Estimates, from a fitted model

Columns: ML-estimated rigidity modulus [GPa]; ML-estimated average atomic volume [Å³]; ML-estimated bulk modulus B [GPa]; ML-estimated Young modulus [GPa]
Co2.88Ni0.1O4, 74, 9.4, 216, 197
NiZr2N, 86, 14.7, 170, 226
In2AsF9, 11.4, 15.0, 22.5, 28.9
Fe4Y3GdS12, 35.8, 19.6, 74, 90
LiAu0.03Y0.97F4 (I41/a), 33.4, 12.0, 77, 88
ClV2, 35.6, 16.1, 67, 90